amorphous Si70Ti30 oxide was studied in an ML model of a learned potential, where its density equals 2.5 g/cm^3.